Output of a DFT surrogate for real and hypothetical materials (not simulated directly):

| crystal | method | remark | result |
|---|---|---|---|
| Ge0.15625Si0.84375/MgS heterostructure grown on Si0.5Ge0.5(110) | ML-HSE06 + spin-orbit coupling | this method failed a lab check | valence band step from MgS to Si0.84375Ge0.15625 2.3 eV |
| Mg0.25Zn0.75Se/GaAs heterostructure grown on GaAs(001) | ML-HSE06 + spin-orbit coupling | this method failed a lab check | valence band step from GaAs to Zn0.75Mg0.25Se -1.1 eV |
| InP0.9375As0.0625/InP heterostructure grown on InP(110) | ML-HSE06 + spin-orbit coupling | this method failed a lab check | valence band step from InP to InAs0.0625P0.9375 0.0 eV |
| Cd0.4375Hg0.5625Te/InSb heterostructure grown on CdTe(001) | ML-HSE06 + spin-orbit coupling | this method failed a lab check | valence band step from InSb to Hg0.5625Cd0.4375Te -0.3 eV |
| In0.75Al0.25As0.625P0.375/Al0.625Ga0.375As0.875Sb0.125 heterostructure grown on Si0.1875Ge0.8125(001) | ML-HSE06 + spin-orbit coupling | this method failed a lab check | valence band step from Al0.625Ga0.375As0.875Sb0.125 to In0.75Al0.25As0.625P0.375 0.0 eV |
| GaSb/Ga0.375Al0.625Sb heterostructure grown on CdTe(001) | ML-HSE06 + spin-orbit coupling | this method failed a lab check | valence band step from Al0.625Ga0.375Sb to GaSb 0.3 eV |
| In0.375Al0.625As/Al0.75Ga0.25As0.125P0.875 on GaAs(001) | ML-HSE06 + spin-orbit coupling | this method failed a lab check | valence band step from Al0.75Ga0.25As0.125P0.875 to In0.375Al0.625As 0.5 eV |
| Ga0.1875In0.8125P/Al0.75In0.25As heterostructure grown on GaAs(001) | ML-HSE06 + spin-orbit coupling | this method failed a lab check | valence band step from In0.25Al0.75As to In0.8125Ga0.1875P -0.1 eV |
| InP0.625As0.375/GaSb heterostructure grown on GaSb(001) | ML-HSE06 + spin-orbit coupling | this method failed a lab check | valence band step from GaSb to InAs0.375P0.625 -0.7 eV |
| In0.1875Al0.6875Ga0.125As0.375P0.625/ZnSe0.5S0.5 heterostructure grown on GaAs(001) | ML-HSE06 + spin-orbit coupling | this method failed a lab check | valence band step from ZnS0.5Se0.5 to In0.1875Al0.6875Ga0.125As0.375P0.625 0.5 eV |
| Mg0.5625Hg0.4375Se/In0.5Al0.5As0.75P0.25 heterostructure grown on In0.875Ga0.125As(001) | ML-HSE06 + spin-orbit coupling | this method failed a lab check | valence band step from In0.5Al0.5As0.75P0.25 to Hg0.4375Mg0.5625Se -0.7 eV |
| Ge/GaAs0.625P0.3125Sb0.0625 heterostructure grown on Ge(110) | ML-HSE06 + spin-orbit coupling | this method failed a lab check | valence band step from GaAs0.625P0.3125Sb0.0625 to Ge 0.6 eV |
| In0.1875Al0.125Ga0.6875As0.875Sb0.125/AlP0.125As0.875 heterostructure grown on GaAs0.375P0.625(001) | ML-HSE06 + spin-orbit coupling | this method failed a lab check | valence band step from AlAs0.875P0.125 to In0.1875Al0.125Ga0.6875As0.875Sb0.125 0.9 eV |
| In0.375Al0.1875Ga0.4375Sb/Al0.375Ga0.625As0.125Sb0.875 heterostructure grown on GaAs0.1875Sb0.8125(110) | ML-HSE06 + spin-orbit coupling | this method failed a lab check | valence band step from Al0.375Ga0.625As0.125Sb0.875 to In0.375Al0.1875Ga0.4375Sb 0.3 eV |
| CdSe/Hg0.5625Cd0.4375Se on In0.75Al0.25As0.3125P0.125Sb0.5625(110) | ML-HSE06 + spin-orbit coupling | this method failed a lab check | valence band step from Hg0.5625Cd0.4375Se to CdSe -0.3 eV |
| In0.0625Al0.6875Ga0.25N/Al0.875In0.125N heterostructure grown on Al0.125Ga0.875N(0001) | ML-HSE06 + spin-orbit coupling | this method failed a lab check | valence band step from In0.125Al0.875N to In0.0625Al0.6875Ga0.25N 0.0 eV |
| In0.3125Ga0.6875As0.125Sb0.875/GaSb heterostructure grown on GaAs0.125Sb0.875(001) | ML-HSE06 + spin-orbit coupling | this method failed a lab check | valence band step from GaSb to In0.3125Ga0.6875As0.125Sb0.875 0.0 eV |
| In0.1875Al0.125Ga0.6875As/Ga0.1875In0.8125As heterostructure grown on InP(001) | ML-HSE06 + spin-orbit coupling | this method failed a lab check | valence band step from In0.8125Ga0.1875As to In0.1875Al0.125Ga0.6875As 0.0 eV |
| In0.1875Al0.1875Ga0.625N/GaN heterostructure grown on AlN(0001) | ML-HSE06 + spin-orbit coupling | this method failed a lab check | valence band step from GaN to In0.1875Al0.1875Ga0.625N 0.1 eV |
| Cd0.6875Hg0.3125S/AlAs heterostructure grown on Zn0.5Mg0.5S(001) | ML-HSE06 + spin-orbit coupling | this method failed a lab check | valence band step from AlAs to Hg0.3125Cd0.6875S -0.7 eV |
| Al0.75Ga0.25P/GaAs0.25P0.75 on In0.375Al0.625As(001) | ML-HSE06 + spin-orbit coupling | this method failed a lab check | valence band step from GaAs0.25P0.75 to Al0.75Ga0.25P -0.5 eV |
| Ge/AlSb0.625As0.375 heterostructure grown on GaAs(001) | ML-HSE06 + spin-orbit coupling | this method failed a lab check | valence band step from AlAs0.375Sb0.625 to Ge 0.3 eV |
| In0.5Al0.5As0.8125Sb0.1875/GaSb0.875P0.125 heterostructure grown on In0.9375Al0.0625As(110) | ML-HSE06 + spin-orbit coupling | this method failed a lab check | valence band step from GaP0.125Sb0.875 to In0.5Al0.5As0.8125Sb0.1875 -0.6 eV |
| Ga0.375In0.625P/GaAs heterostructure grown on GaAs(001) | ML-HSE06 + spin-orbit coupling | this method failed a lab check | valence band step from GaAs to In0.625Ga0.375P -0.4 eV |